Estimates from a network trained on simulations for materials that may not exist (not simulated directly)

[ML-r²SCAN+rVV10] CaCd2S3 [Imm2]: isotopically pure average lattice thermal conductivity at room temperature (r2SCAN, BTE) = 4 W/mK
[ML-r2SCAN] Cs2PtO3 [C2/m, #12]: isotopically pure average lattice thermal conductivity at room temperature (r2SCAN, BTE) = 1.5 W/mK
[ML-r2SCAN] Mg2SiO4 [P-3m1, #164]: isotopically pure average lattice thermal conductivity at room temperature (r2SCAN, BTE) = 10 W/mK
[ML-r2SCAN] HoLuTe2O6F2 [P2_1/c, #14], at T = 300 K: kL (no isotope scattering) = 1.8 W/mK